## monolayer TiS3 on Rh(100)
ML-r2SCAN+rVV10 results
unrelaxed separation energy per unit area: 3.2 J/m²

## Td-WTe₂–1L-SnO interface
ML-r2SCAN+rVV10 results
unrelaxed separation energy per unit area: 0.2 J/m²

## Au(100)–1L-PtTe₂ interface
ML-r2SCAN+rVV10 results
unrelaxed separation energy per unit area: 1.1 J/m²

## monolayer InSe on Td-MoTe2
ML-r2SCAN+rVV10 results
unrelaxed separation energy per unit area: 0.2 J/m²

## monolayer HfSe2 on Pt(100)
ML-r2SCAN+rVV10 results
unrelaxed separation energy per unit area: 1.5 J/m²

## IrO₂(110)–1L-Bi₂Te₃ interface
ML-r2SCAN+rVV10 results
unrelaxed separation energy per unit area: 1.4 J/m²

## monolayer Bi2Te3 on Ru(10-10)
ML-r2SCAN+rVV10 results
unrelaxed separation energy per unit area: 3.3 J/m²

## Cd(0001)–1L-ZrNCl interface
ML-r2SCAN+rVV10 results
unrelaxed separation energy per unit area: 0.4 J/m²

## monolayer SnS on TiTe2
ML-r2SCAN+rVV10 results
unrelaxed separation energy per unit area: 0.3 J/m²

## monolayer WS2 on VN(100)
ML-r2SCAN+rVV10 results
unrelaxed separation energy per unit area: 0.6 J/m²

## monolayer PtS2 on Ti(0001)
ML-r2SCAN+rVV10 results
unrelaxed separation energy per unit area: 5.7 J/m²

## As(011̄2)–1L-α-In₂Se₃ (tetrahedral In down) interface
ML-r2SCAN+rVV10 results
unrelaxed separation energy per unit area: 0.3 J/m²

## Ti(0001)–1L-InSe interface
ML-r2SCAN+rVV10 results
unrelaxed separation energy per unit area: 5.1 J/m²

## Hf(101̄0)–1L-WS₂ interface
ML-r2SCAN+rVV10 results
unrelaxed separation energy per unit area: 2.4 J/m²

## Ir(111)–1L-GaSe interface
ML-r2SCAN+rVV10 results
unrelaxed separation energy per unit area: 0.9 J/m²

## Sb(0001)–1L-WSSe (S side down) interface
ML-r2SCAN+rVV10 results
unrelaxed separation energy per unit area: 0.2 J/m²